| Compound | Space group | Functional | Linear birefringence |
|---|---|---|---|
| ordered BaTe<sub>0.75</sub>Se<sub>0.25</sub> | Cmmm | ML-HSE06 hybrid DFT | 0.001 |
| potassium strontium fluorocarbonate (KSr(CO<sub>3</sub>)F) | P-1 | ML-HSE06 hybrid DFT | 0.088 |
| TiZnO<sub>3</sub> | P2<sub>1</sub>/m | ML-r2SCAN and r2SCAN+rVV10 | 0.181 |
| Ce<sub>3</sub>AsS<sub>3</sub> | P2<sub>1</sub>3 | ML-HSE06 hybrid DFT | 0.002 |
| Ca2CeO4 | Pbam | ML-r2SCAN, of the electrons alone, at long wavelengths | 0.164 |
| LaTa<sub>3</sub>O<sub>9</sub> | P2<sub>1</sub>/m | ML-HSE06 hybrid DFT | 0.110 |
| SrS2 | P3m1 | ML-HSE06 hybrid DFT | 0.251 |
| LaCaB5O10 | P21/c | ML-HSE06 hybrid DFT | 0.037 |
| Cs<sub>4</sub>RbSiBiAs<sub>2</sub> | P2<sub>1</sub>/m | ML-r2SCAN meta-GGA | 0.546 |
| Ba3Sr2Zr5O15 | P21/m | ML-PBE0, of the electrons alone, at long wavelengths | 0.014 |
| MgHgBiAsO<sub>6</sub> | Pnma | ML-HSE06 hybrid DFT | 0.134 |
| Mg<sub>3</sub>MoO<sub>6</sub> | R3 | ML-HSE06, of the electrons alone, at long wavelengths | 0.023 |
| Mg30BaZnO32 | P4/mmm | ML-HSE06 hybrid DFT | 0.001 |
| antimonic oxide (Sb<sub>2</sub>O<sub>5</sub>) | P-4c2 | ML-HSE06 hybrid DFT | 0.046 |
| InCr(AcO<sub>3</sub>)<sub>2</sub> | R-3 | ML-r2SCAN+U and HSE06 | 0.035 |
| Bi<sub>3</sub>NF<sub>6</sub> | Pbcm | ML-HSE06 hybrid DFT | 0.103 |
| silver metaborate (AgBO<sub>2</sub>) | R-3c | ML-HSE06 hybrid DFT | 0.114 |
| KAg<sub>2</sub>Pb<sub>3</sub>Mg<sub>3</sub>In<sub>3</sub>Se<sub>12</sub> | Imma | ML-r2SCAN, of the electrons alone, at long wavelengths | 0.128 |
| CaCoTe<sub>2</sub>O<sub>6</sub> | C2/c | ML-r2SCAN+U and HSE06 | 0.170 |
| Hg<sub>2</sub>Hf<sub>5</sub>O<sub>12</sub> | I222 | ML-r2SCAN, of the electrons alone, at long wavelengths | 0.062 |
| Hg<sub>2</sub>OF<sub>2</sub> | P4<sub>2</sub>/nmc | ML-r2SCAN meta-GGA | 0.053 |
| ZnPb<sub>2</sub>F<sub>6</sub> | P4<sub>2</sub>/mnm | ML-HSE06 hybrid DFT | 0.034 |
| PbGa<sub>2</sub>O<sub>4</sub> | Ama2 | ML-HSE06 hybrid DFT | 0.044 |